# Values estimated by a neural network for materials that may not exist (not calculations)

We ran ML-r2SCAN on Ag2 Mg1 S4 Sn1 (space group I-4, No. 82) (remark: without LO-TO splitting) and found that its highest zone-center phonon is 358 cm-1.
When the GaAs1−xPx (x = 0.6875)/InxAl1−xP (x = 0.75) heterojunction grown on GaAs(001) is calculated with ML-HSE06 + spin-orbit coupling (remark: this method failed a lab check), the hole barrier from the first layer into the second is 0.32 eV.